{"formula": "K0.5Ag0.5NbO3/KTaO3 on SrHf0.25Ti0.75O3(001)", "xc": "an ML model of a dielectric-dependent hybrid + spin-orbit coupling", "remark": "this method failed a lab check", "barrier height for holes going from K0.5Ag0.5NbO3 to KTaO3 [eV]": 0.5}
{"formula": "Pb2LuAl3O8", "sg": "Pn-3m", "xc": "ML-r²SCAN", "formation enthalpy [eV/atom]": -2.8}